Predictions of a model fitted to DFT for known or invented materials.

When BiGe<sub>5</sub>Te<sub>4</sub> (I4/mmm) is calculated with ML-r²SCAN+rVV10, the ħω_p is 4.06 eV.
When La4Rh3Ga16 (P4/mmm) is calculated with ML-DFT-r2SCAN, the ħω_p is 2.80 eV.
We ran ML-DFT-r2SCAN on Cu<sub>8</sub>Pt<sub>4</sub>Sc<sub>3</sub>Zr<sub>3</sub> (P4/mbm) and found that its ħω_p is 2.92 eV.
We ran ML-DFT-r2SCAN on Y5MnCuPt15 (P4/mmm) and found that its ħω_p is 3.90 eV.
We ran ML-DFT-r2SCAN on Co<sub>9</sub>S<sub>10</sub>V<sub>6</sub> (Ibam) and found that its ħω_p is 0.93 eV.
When Ca6In25Ge5Rh4 (P-3m1) is calculated with ML-DFT-r2SCAN, the ħω_p is 3.02 eV.
We ran ML-r²SCAN, from the Fermi surface on Al<sub>2</sub>Ca<sub>6</sub>In<sub>3</sub>Zn<sub>4</sub> (P-3m1) and found that its average Drude plasma frequency is 3.08 eV.
We ran ML-DFT-r2SCAN on AuLa<sub>6</sub>Pd<sub>2</sub> (Immm) and found that its ħω_p is 1.84 eV.
We ran ML-DFT-r2SCAN on Y2Pd3ScSi4 (P-4m2) and found that its ħω_p is 3.69 eV.
We ran ML-DFT-r2SCAN on Ge<sub>3</sub>Pd<sub>4</sub>SnY<sub>2</sub> (P-4m2) and found that its ħω_p is 5.02 eV.
When Ge<sub>9</sub>LaZr<sub>2</sub> (R-3m) is calculated with ML-DFT-r2SCAN, the ħω_p is 3.67 eV.
When Sc6P5Se (C2/m) is calculated with ML-DFT-r2SCAN, the ħω_p is 3.52 eV.
When Al<sub>3</sub>CuHf<sub>2</sub>Y<sub>3</sub> (P-62m) is calculated with ML-DFT-r2SCAN, the r2SCAN plasma frequency is 2.73 eV.
When Pt<sub>4</sub>Ru<sub>2</sub>SiY<sub>2</sub> (I4/mmm) is calculated with ML-DFT-r2SCAN, the ħω_p is 3.71 eV.
We ran ML-DFT-r2SCAN on Nb3Mn2O (P4132) and found that its ħω_p is 1.51 eV.
We ran ML-DFT-r2SCAN on Ba<sub>3</sub>Ir<sub>2</sub>NaO<sub>9</sub> (P2<sub>1</sub>/c) and found that its ħω_p is 0.48 eV.